Estimated by a model fitted to DFT

With ML-predicted r2SCAN+rVV10, we obtain for monoclinic arsenic triselenide (010) with an orthorhombic copper germanium telluride (010) overlayer (remark: this method failed a lab check: work of separation) a work of separation of 0.4 J/m².
Calculations on a film of rhodium(111) on zirconia(111) (baddeleyite structure) with ML-predicted r2SCAN+rVV10 (remark: this method failed a lab check: a work of adhesion's change between two substrates) yield a work of separation of 1.4 J/m².
Calculations on tetragonal Zr2Ni(211) with a tetragonal CuAu(110) overlayer with ML-predicted r2SCAN+rVV10 yield a work of separation of 3.8 J/m².
Calculations on orthorhombic CsCuO(100) with an orthorhombic ditungsten carbide (010) overlayer with ML-predicted r2SCAN+rVV10 (remark: this method failed a lab check: work of separation) yield a work of separation of 1.6 J/m².
Calculations on hexagonal beryllium(0001) with a monoclinic niobium ditelluride (20-1) overlayer with ML-predicted r2SCAN+rVV10 yield a work of separation of 0.5 J/m².
With ML-predicted r2SCAN+rVV10, we obtain for tetragonal SrAu2O4(100) with an orthorhombic diniobium carbide (100) overlayer (remark: this method failed a lab check: work of separation) a work of separation of 5.1 J/m².
Calculations on tetragonal zirconium monosulfide (001) with a tetragonal Ta2Ni(110) overlayer with ML-predicted r2SCAN+rVV10 yield a work of separation of 2.8 J/m².
With ML-predicted r2SCAN+rVV10, we obtain for monoclinic hexaindium heptasulfide (001) with an orthorhombic YCuS2(100) overlayer a work of separation of 0.6 J/m².
Calculations on a film of sodium(110) on N-terminated ditantalum nitride (11−21) (ε-Fe2N type) with ML-predicted r2SCAN+rVV10 (remark: this method has passed no lab check, and failed one on pairs that react) yield a work of separation of 1 J/m².
With ML-predicted r2SCAN+rVV10, we obtain for orthorhombic bismuth indate (010) with a body-centered tetragonal indium(110) overlayer (remark: this method failed a lab check: work of separation) a work of separation of 0.9 J/m².
Calculations on pyrochlore calcium pyroniobate (110) with a cubic manganese sulfide (100) overlayer with ML-predicted r2SCAN+rVV10 yield a work of separation of 0.9 J/m².
Calculations on orthorhombic chrome carbide (001) with a fluorite-type nickel disilicide (111) overlayer with ML-predicted r2SCAN+rVV10 yield a work of separation of 3.5 J/m².